A fitted model's guesses (not first-principles results):

We ran ML-r2SCAN+U on Ba4V3O10 in Immm and found that its modulus of elasticity in shear is 63 GPa.
We ran ML-r2SCAN with HSE06 band edges on the 6H-SiC(0001)–NiZn interface (remark: this method failed a lab check) and found that its electron injection barrier is 1.13 eV.
We ran ML-r2SCAN on Eu2O2(SeO4) in C2/c and found that its K0 is 109 GPa.
When Ca3RhSn3Bi2 in P63/mmc is calculated with ML-HSE06, the estimated band gap is 0.00 eV.